Surrogate-model predictions

Formula, Case, Theory, Binding energy (positive if they attract) (Li_Hf(0) + Sn_Hf(0) → Li_Hf–Sn_Hf(0)) [eV]
monoclinic HfO2, tin-lithium pair (Sn_{Hf}–Li_{Hf}), ML-HSE06 hybrid DFT, 0.25